ML-r2SCAN+rVV10 gives CsSbAs2S7 [C2, #5] an estimated least direct gap of 1.90 eV.
ML-DFT (r2SCAN) predicts that Al8Pd3Sr3 [R-3m, #166] has a rms Fermi velocity of 5.39 ×10⁵ m/s.